A neutral S vacancy in AgGe3As3Se3S3 (space group C2/m) (S-rich) was studied in ML-DFT-r2SCAN, where its formation energy equals 1.5 eV. The neutral V$_{\mathrm{Ag}}$ defect in triclinic AgCuZr$_{4}$ (space group P1) (Ag-rich) was studied in ML-DFT-r2SCAN, where its formation energy equals 1.3 eV.